Machine-learning estimates, not calculations

At the surrogate r2SCAN+rVV10 level, a hexagonal Cd(0001)/cubic NiAl(111) junction shows an interface separation energy of 2.3 J/m².